# Neural-network predictions for materials that may not exist

compound, space group, method, formation energy with SOC [eV/atom]
Pd₄Pt₂In, I4/mcm, ML-DFT (r2SCAN), -0.26